ML estimates for possibly hypothetical materials (not first-principles results):

(0001)-oriented KScAgFeS4 surface (space group No. 144) by ML-r2SCAN+rVV10 -> surface energy σ 0.5 J/m²
(010)-oriented Y2GaS surface (space group No. 63) by ML-r2SCAN+rVV10 -> surface energy σ 0.8 J/m²
(10-17)-oriented AuGaTe2 surface (space group No. 160) by ML-r2SCAN+rVV10 -> surface energy σ 0.3 J/m²
(100)-oriented PtCu2 surface (space group No. 225) by ML-r²SCAN -> surface energy σ 1.9 J/m²
(001)-oriented Sr2BaTi3O9 surface (space group No. 123) by ML-r²SCAN -> surface energy σ 1.2 J/m²
(001)-oriented NaBaTbBr6 surface (space group No. 12) by ML-r2SCAN+rVV10 -> surface energy σ 0.2 J/m²
Ce6Cu2ZrO16 (space group Fddd), (001) surface by ML-r²SCAN -> surface energy σ 1.0 J/m²
Ta4PtAu5N2 (space group P-6m2), (0001) surface by ML-r²SCAN -> surface energy σ 1.1 J/m²